ML-r²SCAN predicts that ZrSc2S [P63/mmc] has a magnetization M of 0.00 μB/atom.
ML-r²SCAN predicts that LaPd4Au [Cmmm] has an imaginary part of the dielectric function at 633 nm of 23.